ML-r²SCAN predicts that tetragonal RbCdSF in #129 (at 300 K) has a lattice thermal diffusivity of 1.15 mm²/s.

ML-r2SCAN+rVV10 predicts that monoclinic SiSnGeSe3 in #3 (at 300 K) has a lattice thermal diffusivity of 0.95 mm²/s.

ML-r2SCAN+rVV10 predicts that CsMgAsS3 in P2/m (at 300 K) has a lattice thermal diffusivity of 0.64 mm²/s.

ML-r2SCAN+rVV10 predicts that monoclinic TaOCl3 in #12 (at 300 K) has a lattice thermal diffusivity of 2.05 mm²/s.

ML-r²SCAN predicts that HgAuO2 in C2/m (at 300 K) has a lattice thermal diffusivity of 2.77 mm²/s.

ML-r2SCAN+rVV10 predicts that monoclinic Pd2OS3 in #12 (at 300 K) has a lattice thermal diffusivity of 11.8 mm²/s.

ML-r²SCAN gives triclinic Sr4CZr3O12 in #2 (at 300 K) a lattice thermal diffusivity of 0.89 mm²/s.

ML-r2SCAN+rVV10 predicts that tetragonal PdIn2Se4 in #134 (at 300 K) has a lattice thermal diffusivity of 2.04 mm²/s.

ML-r²SCAN predicts that orthorhombic MgBe2CrN4 in #31 (at 300 K) has a lattice thermal diffusivity of 10.1 mm²/s.

ML-r²SCAN gives orthorhombic RbBaPO4 in #62 (at 300 K) a lattice thermal diffusivity of 0.64 mm²/s.

ML-r²SCAN predicts that hexagonal NaSrP in #194 (at 300 K) has a lattice thermal diffusivity of 1.53 mm²/s.

ML-r²SCAN gives Ni3ScO6 in P42212 (at 300 K) a lattice thermal diffusivity of 3.63 mm²/s.

ML-r2SCAN+U gives monoclinic AlV(PO4)2 in #12 (at 300 K) a lattice thermal diffusivity of 7.1 mm²/s.

ML-r²SCAN gives rhombohedral Ca3Lu4Cd3SiO14 in #146 (at 300 K) a lattice thermal diffusivity of 1.22 mm²/s.

ML-r2SCAN+rVV10 gives tetragonal Ba3Tl2Ag3Te5I6Cl3 in #129 (at 300 K) a lattice thermal diffusivity of 0.368 mm²/s.

ML-r2SCAN+rVV10 gives Hf2Ga2Te3S4 in Cc (at 300 K) a lattice thermal diffusivity of 2.68 mm²/s.